Estimated by a model fitted to DFT

| formula | space group | case | functional | result |
|---|---|---|---|---|
| alpha-SnO | P4/nmm | P_Sn-Sc_Sn complex | surrogate HSE06 | binding energy of the pair in charge state +2 0.17 eV |
| wurtzite GaN | P63mc | K at an interstitial site immediately neighbouring an interstitial N atom | estimated HSE06 | stabilization energy of the pair in K_i(+1) + N_i(+1) → K_i–N_i(+2) -0.39 eV |